{"formula": "C6H16Br2P2Pd", "sg": "Cc", "xc": "ML-r²SCAN+rVV10", "electron band mass [m_e]": 3.5}
{"formula": "TaBa3N3Cl2", "sg": "P63cm", "xc": "ML-r2SCAN meta-GGA", "electron band mass [m_e]": 0.89}